Q: What does ML-r²SCAN give for monoclinic La11Cu4Ge6 (C2/m)?
A: The best-axis ρλ is 43.9 ×10⁻¹⁶ Ω m².

Task: estimate the ML-r²SCAN result for orthorhombic BaPd2Zn (Pnma).
Answer: best-axis ρλ 21.0 ×10⁻¹⁶ Ω m²

Q: What does ML-r²SCAN give for hexagonal LaCuZn4 (P-6m2)?
A: The best-axis ρλ is 12.6 ×10⁻¹⁶ Ω m².

Task: estimate the ML-r²SCAN result for orthorhombic Nb3TiB7 (Cmcm).
Answer: best-axis ρλ 14.2 ×10⁻¹⁶ Ω m²

Q: What does ML-r²SCAN give for tetragonal Gd2Ni2Zn (P4/mbm)?
A: The best-axis ρλ is 13.5 ×10⁻¹⁶ Ω m².

Task: estimate the ML-r²SCAN result for CaMnRh (Cmme).
Answer: best-axis ρλ 18.2 ×10⁻¹⁶ Ω m²

Task: estimate the ML-r²SCAN result for tetragonal Nb6VRe (I4/mmm).
Answer: best-axis ρλ 6.79 ×10⁻¹⁶ Ω m²

Q: What does ML-r²SCAN give for tetragonal MgCu6Sn (P4/mmm)?
A: The best-axis ρλ is 9.0 ×10⁻¹⁶ Ω m².

Q: What does ML-r²SCAN give for triclinic Mn2CuZn9 (P-1)?
A: The best-axis ρλ is 15.5 ×10⁻¹⁶ Ω m².

Q: What does ML-r²SCAN give for Y3Rh2Ge7 (Cmmm)?
A: The best-axis ρλ is 12.8 ×10⁻¹⁶ Ω m².

Task: estimate the ML-r²SCAN result for MoZnY4 (I4/mcm).
Answer: best-axis ρλ 22.6 ×10⁻¹⁶ Ω m²

Q: What does ML-r²SCAN give for tetragonal FeNiCu (P4/nmm)?
A: The best-axis ρλ is 7.2 ×10⁻¹⁶ Ω m².